Co3Pt (P63/mmc) by ML-r²SCAN → Fermi-level density of states 0.461 per eV per atom
orthorhombic Rb2ThSi2Se11 (Fdd2, no. 43) by ML-r²SCAN+rVV10 shifted to the HSE06 gap → absorption threshold for vertical transitions at α = 1 μm⁻¹ 2.62 eV
orthorhombic Hf3ZnFe2Ni4 (Pmmm, no. 47) by ML-r²SCAN → ε2^inter(3 eV) 15.9
O4IrCu (I4/mcm) by ML-r²SCAN → ρ0λ along the best axis 24.1 ×10⁻¹⁶ Ω m²
tetragonal Cr2In2Cu13RhAu2 (P4/m, no. 83) by ML-r²SCAN → intensity reflection coefficient at 633 nm 64.8 %
orthorhombic Co2RhPt5 (Pbam, no. 55) by ML-r²SCAN → E_coh with spin-orbit coupling 5.13 eV/atom
trigonal SbAlGeO6 (P-31c, no. 163) by ML-r²SCAN → transverse speed of sound 4.97 km s⁻¹
trigonal La2O3(0001) grown on cubic ZnGa2O4(100) by ML-r²SCAN+rVV10 → interface dipole barrier -1.56 eV